ML estimates for real and hypothetical materials (not first-principles results).

Crystal & Functional & Remark & Hole barrier from the first layer into the second [eV] \\
\hline
ZnS0.1875Se0.25Te0.5625/GaAs0.75Sb0.25 on GaAs(001) & ML-HSE06 + spin-orbit coupling & this method failed a lab check & -0.56 \\